Estimated by a model fitted to DFT

fluorite-type calcium difluoride (No. 225), Br_i diffusion, q=+3 | surrogate r²SCAN | migration barrier: 1.93 eV
ordered zinc-blende In0.5Ga0.5As (No. 115), Co_i diffusion, q=0 | estimated r²SCAN | migration barrier: 0.31 eV
4H-carborundum (No. 186), vacancy-mediated cobalt diffusion on the silicon sublattice, q=-1 | ML-estimated r²SCAN | migration barrier: 3.79 eV
wurtzite beryllium monoxide (No. 186), vacancy-mediated phosphorus diffusion on the oxygen sublattice, q=+1 | ML-r²SCAN | migration barrier: 2.83 eV